amorphous Y79Al21 oxynitride with 19% N / ML-r2SCAN (remark: a learned potential made the glass) / static dielectric constant: 18
amorphous Sn51Au28Ga17Al4 oxide / ML-r2SCAN (remark: a learned potential made the glass) / static dielectric constant: 14
amorphous Ti70Cu16Ta14 oxide / ML-r2SCAN (remark: a learned potential made the glass) / static dielectric constant: 27
amorphous Mo78Hf22 oxide / ML-r2SCAN (remark: a learned potential made the glass) / static dielectric constant: 13
melt-quenched amorphous Sn46Se54 (at.%) / ML-r2SCAN (remark: a learned potential made the glass) / static dielectric constant: 29
amorphous Hf48La27Ir25 oxide / ML-r2SCAN (remark: a learned potential made the glass) / static dielectric constant: 20
melt-quenched amorphous ZnO–In2O3–TiO2 (51.6 mol% ZnO, 25.8 mol% In2O3, 22.6 mol% TiO2) / ML-r2SCAN (remark: a learned potential made the glass) / static dielectric constant: 17
melt-quenched amorphous Si0.83B0.17O0.27N1.09 / ML-r2SCAN (remark: a learned potential made the glass) / static dielectric constant: 7.3
melt-quenched amorphous SiO2–Al2O3–MgO (77.7 mol% SiO2, 14.3 mol% Al2O3, 8 mol% MgO) / ML-r2SCAN (remark: a learned potential made the glass) / static dielectric constant: 4.9
melt-quenched amorphous SiO2–ZnO–B2O3 (65.6 mol% SiO2, 26.9 mol% ZnO, 7.5 mol% B2O3) / ML-r2SCAN (remark: a learned potential made the glass) / static dielectric constant: 5.2
melt-quenched amorphous ZrO2–BaO (69 mol% ZrO2, 31 mol% BaO) / ML-r2SCAN (remark: a learned potential made the glass) / static dielectric constant: 19
melt-quenched amorphous SnO2-HfO2-SiO2 (molar ratio 48:33:19) / ML-r2SCAN (remark: a learned potential made the glass) / static dielectric constant: 13